Estimates for ideal, clean interfaces

{"formula": "SrTiO3 (110) on top of Bi2S3 (100)", "xc": "estimated r2SCAN+rVV10", "work of separation [J/m²]": 0.7}
{"formula": "Be (10-10) on top of NbAs (103)", "xc": "estimated r2SCAN+rVV10", "work of separation [J/m²]": 2.1}
{"formula": "InTe (100) on top of CdZnTe2 (001) [zincblende (100)]", "xc": "estimated r2SCAN+rVV10", "remark": "this method failed a lab check: work of separation", "work of separation [J/m²]": 0.5}
{"formula": "PrCd (111) on top of PrHg (110)", "xc": "estimated r2SCAN+rVV10", "work of separation [J/m²]": 1.9}
{"formula": "MgCN2 (01-12) on top of OsAs2 (010)", "xc": "estimated r2SCAN+rVV10", "work of separation [J/m²]": 0.4}
{"formula": "P4/nmm HfSiS(001) on P63/mmc Ho(0001)", "xc": "estimated r2SCAN+rVV10", "work of separation [J/m²]": 1.8}
{"formula": "Pm-3m MgAg(100) on Fm-3m ThGe(100)", "xc": "estimated r2SCAN+rVV10", "work of separation [J/m²]": 1.6}
{"formula": "RhSi (001)–TiN (001) interface", "xc": "estimated r2SCAN+rVV10", "remark": "this method has passed no lab check, and failed one on pairs that react", "work of separation [J/m²]": 1.8}
{"formula": "C2/m Ni3Sn4(001) on Fd-3m C(110)", "xc": "estimated r2SCAN+rVV10", "remark": "this method failed a lab check: work of separation", "work of separation [J/m²]": 2.8}
{"formula": "Ta3B2 (110) on top of Rh (100)", "xc": "estimated r2SCAN+rVV10", "work of separation [J/m²]": 6.3}
{"formula": "TaP (103) on top of Ti (0001)", "xc": "estimated r2SCAN+rVV10", "work of separation [J/m²]": 4.3}
{"formula": "Pm-3m FeCo(110) on Fm-3m SrF2(110)", "xc": "estimated r2SCAN+rVV10", "remark": "this method failed a lab check: work of separation", "work of separation [J/m²]": 0.7}
{"formula": "Ta2C (10-10) on top of Sr3As4 (010)", "xc": "estimated r2SCAN+rVV10", "remark": "this method failed a lab check: work of separation", "work of separation [J/m²]": 2.6}
{"formula": "NbIr (100) on top of TaTe4 (110)", "xc": "estimated r2SCAN+rVV10", "work of separation [J/m²]": 2.4}
{"formula": "ZnSnSb2 (110) on top of Mg2Si (110)", "xc": "estimated r2SCAN+rVV10", "work of separation [J/m²]": 1.5}
{"formula": "MoB2 (10-14) on top of TiN (100)", "xc": "estimated r2SCAN+rVV10", "work of separation [J/m²]": 2.4}
{"formula": "LuS (100) on top of YOF (0001)", "xc": "estimated r2SCAN+rVV10", "remark": "this method failed a lab check: work of separation", "work of separation [J/m²]": 0.9}
{"formula": "MgAg (110) on top of K2PtCl6 (110)", "xc": "estimated r2SCAN+rVV10", "remark": "this method failed a lab check: work of separation", "work of separation [J/m²]": 0.8}
{"formula": "ScPt (111) on top of Ge2As2Te5 (0001)", "xc": "estimated r2SCAN+rVV10", "remark": "this method failed a lab check: work of separation", "work of separation [J/m²]": 1.9}
{"formula": "HfN (001)–Zn (0001) interface", "xc": "estimated r2SCAN+rVV10", "remark": "this method has passed no lab check, and failed one on pairs that react", "work of separation [J/m²]": 1.9}
{"formula": "ScPt3 (100) on top of WSi2 (001)", "xc": "estimated r2SCAN+rVV10", "work of separation [J/m²]": 4.6}
{"formula": "Hf5Si3 (10-10) on top of ScGe2 (021)", "xc": "estimated r2SCAN+rVV10", "work of separation [J/m²]": 3.3}
{"formula": "PrPt2 (111) on top of Ba2MgWO6 (111)", "xc": "estimated r2SCAN+rVV10", "remark": "this method failed a lab check: work of separation", "work of separation [J/m²]": 2.4}
{"formula": "InSe (0001) (P6_3/mmc) on top of t-HfO2 (101)", "xc": "estimated r2SCAN+rVV10", "work of separation [J/m²]": 0.3}